Machine-learning estimates, not calculations

{"formula": "4H-SiC", "sg": "P63mc", "case": "B at a site normally held by C and one Sn atom in place of a host Si atom on neighbouring sites", "xc": "estimated HSE06", "binding energy when E_F lies at mid-gap [eV]": 0.1}
{"formula": "monoclinic HfO2", "case": "Fe occupying one Hf site next to F at a site normally held by O", "xc": "surrogate HSE06", "neutral binding energy [eV]": 4.89}
{"formula": "α-Al2O3", "case": "interstitial iron beside antimony at an aluminum site", "xc": "ML-estimated HSE06", "binding energy (positive if they attract) (Sb_Al(+2) + Fe_i(+3) → Sb_Al–Fe_i(+5)) [eV]": -2.37}